Approximate values: calculated results with some random noise added.

In approximate HSE06, the E_bind (energy cost of separating the pair) for neutral defects associated with F on O's site next to Ge on Si's site in α-quartz SiO2 (P3221) (remark: the host may rearrange around F_O(0)) is about 1.6 eV.
Approximate HSE06 puts the E_bind (energy cost of separating the pair) for neutral defects for the complex formed by a H interstitial defect and a H interstitial defect in α-Al2O3 (No. 167) at 4.06 eV.
Next is the complex formed by a F interstitial defect and F at the O position in InGaZnO4 (No. 10, alloy in an ordered configuration) (remark: F_i can rearrange into a lower defect), where approximate HSE06 puts the E_bind (energy cost of separating the pair) for neutral defects at 2.88 eV.
The entry for the complex formed by an O monovacancy and Nb at the Ti position in rutile TiO2 (remark: sensitive to the host's soft mode) records the approximate HSE06 E_bind (energy cost of separating the pair) for neutral defects as -0.04 eV.
With exchange and correlation described by approximate HSE06, the E_bind (energy cost of separating the pair) for neutral defects for the complex formed by S at the O position and Fe at the Ga position in beta-Ga2O3 is about 0.1 eV.
Estimated E_bind (energy cost of separating the pair) for neutral defects for the complex formed by a N self-interstitial and Sn at the Ga position in wurtzite GaN (No. 186) (approximate HSE06): 1.00 eV.
The approximate HSE06 number for the E_bind (energy cost of separating the pair) for neutral defects of In on Ga's site next to Mn on Ga's site in wurtzite GaN (P63mc) is 0.3 eV.
The approximate HSE06 prediction for the E_bind (energy cost of separating the pair) for neutral defects of Sr on Hf's site next to W on Hf's site in HfZrO4 (Pc, an ordered alloy) is 5.23 eV.
Method: approximate HSE06; property: E_bind (energy cost of separating the pair) for neutral defects; structure: the complex formed by a H interstitial defect and Sn at the Ga position in ZB GaAs; value: 1.49 eV.
Next is the complex formed by Ga at the Al position and F at the O position in theta-Al2O3, where approximate HSE06 puts the E_bind (energy cost of separating the pair) for neutral defects at about 1.36 eV.
We report the approximate HSE06 E_bind (energy cost of separating the pair) for neutral defects for the complex formed by a N monovacancy and a B-on-N antisite in hexagonal BN as about 2.38 eV.
In this work, the E_bind (energy cost of separating the pair) for neutral defects for the complex formed by Si at the In position and a P-on-In antisite in ZB InP at the approximate HSE06 level is about 0.57 eV.
In this work, the E_bind (energy cost of separating the pair) for neutral defects for the complex formed by Mg at the Hf position and La at the Hf position in ordered Hf0.5Zr0.5O2 (No. 7, alloy in an ordered configuration) (remark: the host may rearrange around Mg_Hf(0)) at the approximate HSE06 level is about 1.59 eV.
The approximate HSE06 value of the E_bind (energy cost of separating the pair) for neutral defects for the complex formed by S at the C position and Ge at the Si position in 4H-SiC is -0.49 eV.
The short answer is that the approximate HSE06 E_bind (energy cost of separating the pair) for neutral defects for the complex formed by Sc at the Al position and Sc at the Al position in w-AlN is 0.2 eV.
